tetragonal bismuth niobate (I4<sub>1</sub>/a) was studied in ML-r2SCAN, where its total (electronic + ionic) dielectric constant equals 59.

In0.6875Ga0.3125P/Hg0.5625Cd0.4375S on In0.8125Al0.1875As(001) was studied in ML-HSE06 + spin-orbit coupling (remark: this method failed a lab check), where its conduction band offset E<sub>c</sub>(Hg<sub>0.5625</sub>Cd<sub>0.4375</sub>S) − E<sub>c</sub>(In<sub>0.6875</sub>Ga<sub>0.3125</sub>P) equals -0.7 eV.

Within ML-r2SCAN, Ti-doped Rh at 800 K is found to have a free energy of solute segregation to grain boundaries of -0.2 eV.

Within ML-HSE06, a N-on-S substitution (NS) in LaMo₅ReSe₂S₆ (No. 1) (remark: further charges may be stable) is found to have a (-1/0) acceptor level above the valence band of 0.2 eV.

Within ML-r²SCAN+rVV10, MoP(10-10) on a PdSe<sub>2</sub>(001) substrate (remark: this method failed a lab check) is found to have an ideal work of separation of 0.6 J m-2.

Within ML-r²SCAN+U and HSE06, Li2PbMoCl8 (P4322) is found to have a total (electronic + ionic) dielectric constant of 12.

Within ML-r²SCAN with HSE06 band edges, Ga on Sn's site in ZnSnP2 (I-42d) (remark: further charges may be stable) is found to have a (-1/0) acceptor level above the valence band of 0.0 eV.

Within ML-r²SCAN+rVV10, the Bi(0001)/rhombohedral perovskite-type LaAlO<sub>3</sub>(11−20) interface (remark: this method failed a lab check) is found to have an ideal work of separation of 0.4 J m-2.

ZrS<sub>2</sub>(0001) on a Cu<sub>2</sub>HgGeS<sub>4</sub>(110) substrate was studied in ML-r²SCAN+rVV10 (remark: this method failed a lab check), where its ideal work of separation equals 0.3 J m-2.

Within ML-r²SCAN+rVV10, melt-quenched amorphous Si<sub>0.78</sub>Ge<sub>0.19</sub>Hf<sub>0.03</sub>O<sub>2</sub> (remark: a learned potential made the glass) is found to have a density ρ of 2.7 g/cm³.

Within ML-r²SCAN with HSE06's shift, melt-quenched amorphous Ta<sub>0.51</sub>Si<sub>0.25</sub>Hf<sub>0.24</sub>O<sub>2.255</sub> (remark: a learned potential made the glass; this method failed a lab check) is found to have a predicted Tauc bandgap E<sub>g</sub> of 5.0 eV.

Within ML-r2SCAN, an orthorhombic O<sub>5</sub>Sn<sub>2</sub>Sr(010) slab (Cmcm) is found to have an ionization potential (IP) of 5.5 eV.

Nb on Si's site in BeSiO3 (Cc) was studied in ML-HSE06 (remark: further charges may be stable), where its (-1/0) acceptor level above the valence band equals 6.2 eV.

K4Rb2Ge3Se3S6 (P-1) was studied in ML-HSE06, where its predicted energy band gap equals 3.3 eV.

the CaGe<sub>2</sub>O<sub>5</sub>(10-1)/Ge<sub>4</sub>As<sub>2</sub>Te<sub>7</sub>(0001) interface was studied in ML-r²SCAN+rVV10 with HSE06 band edges, where its valence band offset E<sub>v</sub>(CaGe<sub>2</sub>O<sub>5</sub>) − E<sub>v</sub>(Ge<sub>4</sub>As<sub>2</sub>Te<sub>7</sub>) equals -3.1 eV.

Within ML-r²SCAN+rVV10, a monoclinic Cs<sub>3</sub>LaPu<sub>2</sub>Te<sub>6</sub>(100) slab (C2/m) is found to have an E<sub>surf</sub> of 0.4 J m-2.